# Surrogate-model predictions for materials that may not exist (not calculations)

crystal; symmetry; system; functional; remark; (0/+) CTL above the VBM [eV]
triclinic Li2W2O7; P-1; F_{O}; ML-r2SCAN with HSE06 band edges; further charges may be stable; 3.71
monoclinic Sr2NbN3; C2/c; La_{Sr}; ML-DFT-HSE06; further charges may be stable; 2.91
triclinic HfO2; P1; F_{O}; ML-DFT-HSE06; further charges may be stable; 5.42
La13Gd3O24; C2; O vacancy; ML-DD-RSH-CAM; further charges may be stable; 5.04
trigonal TlPbRhF6; P-31c; Pb_{Tl}; ML-DFT-HSE06; further charges may be stable; 2.54
triclinic ordered CaZr0.5Ti0.5SiO5; P-1; H_{i}; ML-r2SCAN with HSE06 band edges; further charges may be stable; 3.87
cubic ZnAl2O4; Fd-3m; Al_{Zn}; ML-DFT-HSE06; further charges may be stable; 6.13
monoclinic HgC4N2H4Br2; C2/m; V_{Br}; ML-DFT-HSE06; further charges may be stable; 2.39